Machine-learning estimates, not calculations

With ML-r2SCAN+rVV10, we obtain for a film of Fe(111) on CsICl2(10-11) (remark: this method failed a lab check: work of separation) a work of separation of 1.65 J/m^2.
Calculations on a film of SmRh(100) on Co2FeAl(111) with ML-r2SCAN+rVV10 yield a work of separation of 4.43 J/m^2.
With ML-r2SCAN+rVV10, we obtain for a film of TaIr3(100) on body-centered cubic W(110) a work of separation of 6.28 J/m^2.
Calculations on a film of Nb2GaC(0001) on SrSn(001) with ML-r2SCAN+rVV10 yield a work of separation of 2.06 J/m^2.
With ML-r2SCAN+rVV10, we obtain for a film of Zr5Al3C(0001) on MgCu2(111) a work of separation of 3.45 J/m^2.
With ML-r2SCAN+rVV10, we obtain for a film of CuSe2(010) on Bi2GeTe4(0001) (remark: this method failed a lab check: work of separation) a work of separation of 0.3 J/m^2.
Calculations on Cmcm YGe(010) on F-43m CdTe(100) with ML-r2SCAN+rVV10 (remark: this method failed a lab check: work of separation) yield a work of separation of 1.14 J/m^2.
With ML-r2SCAN+rVV10, we obtain for P63mc ZnS(10-10) on Pnma CuSbS2(001) a work of separation of 0.61 J/m^2.